At the ML-DFT-r2SCAN level, glassy Zr–Si (50 at.% Zr and 50 at.% Si) (remark: a learned potential made the glass) shows a formation energy of -0.65 eV/atom.